| Compound | Symmetry | System | Theory | Remark | Result |
|---|---|---|---|---|---|
| Bi (bismuth) | R-3m, #166 | Ba at infinite dilution | ML-r2SCAN+rVV10 | - | heat of solution from its element -1.31 eV |
| BaMg2S3 | P-3m1 | S vacancy, in the growth that favours it most | ML-r2SCAN with HSE06 band edges | further charges may be stable | formation energy with Fermi level in mid gap -0.73 eV |
| OsO2 (110) (rutile structure)/AgMg (110) interface | - | - | ML-r2SCAN+rVV10 | this method failed a lab check | work of separation 2.59 J/m² |
| Te3Pd12SeO24 | P1, #1 | - | ML-r²SCAN | - | hole mass 4.6 m_e |
| FeCo5Al4 | P4/mmm | (110) surface | ML-RPBE | - | adsorption energy of H by RPBE -0.54 eV |
| β-Al1.25Ga0.75O3/β-Al1.5Ga0.5O3 heterojunction, (−201) orientation, at the in-plane lattice constant of β-Ga2O3 | - | - | an ML model of a dielectric-dependent hybrid with spin–orbit coupling | this method failed a lab check | hole barrier from the first layer into the second 0.08 eV |
| hexagonal CdS (11-20)/tetragonal CuInSe2 (110) heterojunction | - | - | ML-r2SCAN+rVV10 with HSE06 band edges | - | valence offset (film less substrate) -1.17 eV |
| Sr2V5S10 | P21/m | - | ML-r²SCAN | - | predicted band gap 0.06 eV |